MgCdTe2 (space group P-4m2), Y on Cd's site; ML-DD-RSH-CAM (remark: further charges may be stable); transition level above valence band (+1/0) 2.69 eV
K<sub>3</sub>HoAs<sub>2</sub>O<sub>8</sub> (space group P1); ML-HSE06 (remark: 4f levels left out); predicted band gap 5.86 eV